Machine-learning estimates for materials that may not exist (not first-principles results):

compound; symmetry; system; method; remark; result
CaMg7Be16O24; #12; -; ML-r2SCAN; -; B0 186 GPa
ErAsO4·H2O; #2; -; ML-r2SCAN; without LO-TO splitting; highest Γ-point phonon frequency 3675 cm^-1
Ga0.0625In0.9375As/Ga0.125Al0.875Sb interface on a (001) InAs substrate; -; -; ML-HSE06+SOC; this method failed a lab check; CBO (Al0.875Ga0.125Sb − In0.9375Ga0.0625As) 1.4 eV
HfPt3/O-terminated diamond (110); -; -; ML-r2SCAN with HSE06 band edges; this method failed a lab check; φBn 3.6 eV
RbSc13Hf6S32; #10; -; ML-r2SCAN+rVV10; -; effective mass of electrons 1.1 m0
crystalline Zr3WN4 in contact with a-HfSiO4; -; -; ML-r2SCAN; a learned potential made the glass; unrelaxed W_sep 0.9 J/m²
Be2PbGeAs4; #82; As interstitial, under the most favorable growth conditions for the defect; ML-r2SCAN with HSE06 band edges; further charges may be stable; ΔHf (EF = E_VBM + Eg/2) 3.1 eV
Si0.64B0.36O1.32N0.33 glass; -; -; ML-r2SCAN+rVV10; a learned potential made the glass; dens. 2.2 g/cm3